Surrogate-model predictions

| crystal | functional | remark | work of separation [J/m^2] |
|---|---|---|---|
| Ru(0001) on ZnSnP2(101) | ML-r²SCAN+rVV10 | this method failed a lab check: work of separation | 2.7 |
| Ti5Te4(110) on PdCoO2(01-15) | ML-r²SCAN+rVV10 | - | 2.57 |
| ThRh3(100) on HoRh(111) | ML-r²SCAN+rVV10 | - | 4.12 |
| GeS(100) on TiO2(100) [P42/mnm] | ML-r²SCAN+rVV10 | - | 0.32 |
| InN(10-10) on Cu2CdGeSe4(001) | ML-r²SCAN+rVV10 | - | 1.06 |
| R32 Ni3Se2(10-11) on Pnma SrZrO3(010) | ML-r²SCAN+rVV10 | this method failed a lab check: work of separation | 0.99 |
| CaZn2As2(0001) on MgCl2(0001) | ML-r²SCAN+rVV10 | - | 0.2 |
| HfB12(100) on BaTiF6(10-10) | ML-r²SCAN+rVV10 | this method failed a lab check: work of separation | 0.81 |
| V2C(111) on LiOH(001) | ML-r²SCAN+rVV10 | this method failed a lab check: work of separation | 1.1 |
| YCu5(0001) on BaSe3(100) | ML-r²SCAN+rVV10 | this method failed a lab check: work of separation | 2.72 |
| Nb(111) on Th(111) | ML-r²SCAN+rVV10 | - | 3.07 |
| Fm-3m ScSb(100) on R-3m KLaTe2(10-14) | ML-r²SCAN+rVV10 | this method failed a lab check: work of separation | 0.51 |
| DyH2(111) on FeF2(001) | ML-r²SCAN+rVV10 | this method failed a lab check: work of separation | 2.2 |
| NdAlO3(10-14) on ZnTe(110) | ML-r²SCAN+rVV10 | - | 0.65 |
| TaSe3(10-2) on NbB(010) | ML-r²SCAN+rVV10 | - | 2.59 |
| Be(10-10) on PtF4(110) | ML-r²SCAN+rVV10 | this method failed a lab check: work of separation | 4.03 |
| LuRh2(111) on YPt2(111) | ML-r²SCAN+rVV10 | - | 4.77 |
| NiSi2(110) on CrB4(100) | ML-r²SCAN+rVV10 | - | 3.66 |
| PdSi(101) on TiO2(110) [P42/mnm] | ML-r²SCAN+rVV10 | this method failed a lab check: work of separation | 0.99 |
| LaSb(100) on Li2O(111) | ML-r²SCAN+rVV10 | this method failed a lab check: work of separation | 0.35 |
| Be(0001)–CuAl2-structured Ta2B(101) interface | ML-r²SCAN+rVV10 | this method has passed no lab check, and failed one on pairs that react | 3.96 |
| TaGe2(0001) on Ti2AlN(0001) | ML-r²SCAN+rVV10 | - | 5.25 |
| CsH(100) on Sr3SiO(010) | ML-r²SCAN+rVV10 | - | 0.63 |
| Pm-3m VTc(110) on R-3c TeO3(12-32) | ML-r²SCAN+rVV10 | this method failed a lab check: work of separation | 5.32 |
| CrO2(110) on Bi2O2Se(101) | ML-r²SCAN+rVV10 | this method failed a lab check: work of separation | 0.79 |
| FeAl3Si2(001) on Cs(110) | ML-r²SCAN+rVV10 | - | 1.08 |
| AlB2-type YSi2(10-11) on Tm(10-11) | ML-r²SCAN+rVV10 | - | 2.49 |
| V2MoO8(010) on ε-GaSe(0001) | ML-r²SCAN+rVV10 | - | 0.23 |
| BaSiF6(10-10) on KCl(100) | ML-r²SCAN+rVV10 | - | 0.22 |
| Th(100) on NbB(001) | ML-r²SCAN+rVV10 | - | 3.22 |
| P4/mmm TaRu(101) on P63/mmc Tl(10-10) | ML-r²SCAN+rVV10 | - | 2.01 |
| Pd(111) on Mo5Si3(110) | ML-r²SCAN+rVV10 | - | 4.72 |